* Y<sub>9</sub>AlIn<sub>6</sub>Co<sub>4</sub> in P-6m2, no. 187: ML-GGA-PBEsol electrical resistivity at 300 K 136 μΩ-cm
* La<sub>3</sub>Y<sub>12</sub>In<sub>2</sub>Co<sub>13</sub> in I4/mmm, no. 139: ML-r²SCAN heat of formation -0.18 eV per atom
* Ni4Si in Cmmm: ML-r²SCAN modulus of rigidity (G) 92 GPa
* (001)-oriented YTaC<sub>2</sub> surface in I4/mmm, no. 139: ML-r²SCAN work function φ 3.55 eV